Surrogate-model predictions

monoclinic HfO2 [P21/c], B on Hf's site next to B on Hf's site / estimated HSE06 (remark: shallow levels aren't counted) / 0/-2 level relative to the VBM 1.57 eV
hafnon, HfSiO4, substitutional C on the O site and Y substituting for Hf side by side / ML-HSE06 (remark: shallow levels aren't counted) / position of the -2/-3 level above the VBM 4.42 eV